A fitted model's guesses for possibly hypothetical materials

With ML-DFT-r2SCAN, we obtain for Ti$_5$WAl$_4$ (#123) an average sound velocity of 3.77 km/s.
Calculations on C$_4$H$_{10}$TeO$_2$I$_4$ (#1) with ML-r2SCAN+rVV10 shifted to the HSE06 gap yield a static index of refraction (electronic only) of 2.16.